{"compound": "RbCl·H2O", "space_group": "No. 25", "system": "neutral vacancy on the O sublattice, O-rich", "method": "ML-r²SCAN", "ΔE_f [eV]": 3.6}